Machine-learning estimates, not calculations

{"compound": "CuPd(110) coating on Ca-terminated CaZrO₃(010)", "method": "ML-predicted r²SCAN+rVV10", "remark": "this method failed a lab check: a work of adhesion's change between two substrates", "interfacial work of separation [J/m²]": 1.18}
{"compound": "Ni(111) coating on Ti-terminated Ti₂GaC(0001)", "method": "ML-predicted r²SCAN+rVV10", "remark": "this method has passed no lab check, and failed one on pairs that react", "interfacial work of separation [J/m²]": 5.37}
{"compound": "tetragonal TiAl₃(001)/face-centered cubic Rh(110) interface", "method": "ML-predicted r²SCAN+rVV10", "interfacial work of separation [J/m²]": 5.2}
{"compound": "orthorhombic InS(010)/rhombohedral InGaZnO₄(11-20) interface", "method": "ML-predicted r²SCAN+rVV10", "interfacial work of separation [J/m²]": 1.57}
{"compound": "monoclinic TaSe₃(10-1)/rhombohedral BaSiF₆(11-20) interface", "method": "ML-predicted r²SCAN+rVV10", "remark": "this method failed a lab check: work of separation", "interfacial work of separation [J/m²]": 0.18}
{"compound": "tetragonal BaAl₂Te₄(100)/cubic FeSi(100) interface", "method": "ML-predicted r²SCAN+rVV10", "interfacial work of separation [J/m²]": 0.75}
{"compound": "Al₃Sc(111) coating on Si-terminated Mo₃Si(110)", "method": "ML-predicted r²SCAN+rVV10", "remark": "this method has passed no lab check, and failed one on pairs that react", "interfacial work of separation [J/m²]": 2.74}
{"compound": "cubic HfN(100)/FeB-type TiB(001) interface", "method": "ML-predicted r²SCAN+rVV10", "interfacial work of separation [J/m²]": 4.99}
{"compound": "tetragonal AgTaF₆(001)/pyroxene-type BiGaO₃(100) interface", "method": "ML-predicted r²SCAN+rVV10", "interfacial work of separation [J/m²]": 0.8}
{"compound": "rhombohedral B₁₃C₂(01-15)/hexagonal Tc(10-10) interface", "method": "ML-predicted r²SCAN+rVV10", "interfacial work of separation [J/m²]": 4.78}
{"compound": "trigonal Ti₃O(10-10)/B2 YbIn(111) interface", "method": "ML-predicted r²SCAN+rVV10", "interfacial work of separation [J/m²]": 2.61}
{"compound": "Fm-3m Rh(100) on Cmcm ZrSi(010)", "method": "ML-predicted r²SCAN+rVV10", "interfacial work of separation [J/m²]": 6.21}
{"compound": "Sr(111) coating on NiSi₂(110)", "method": "ML-predicted r²SCAN+rVV10", "remark": "this method has passed no lab check, and failed one on pairs that react", "interfacial work of separation [J/m²]": 2.07}
{"compound": "I4/mcm Co2B(110) on Cmcm TiSi2(010)", "method": "ML-predicted r²SCAN+rVV10", "interfacial work of separation [J/m²]": 4.89}
{"compound": "cubic NiMnSb(100)/cubic PbTe(100) interface", "method": "ML-predicted r²SCAN+rVV10", "remark": "this method failed a lab check: work of separation", "interfacial work of separation [J/m²]": 1.53}
{"compound": "Pbcm PbO(100) on Cmc21 Si2N2O(100)", "method": "ML-predicted r²SCAN+rVV10", "interfacial work of separation [J/m²]": 0.72}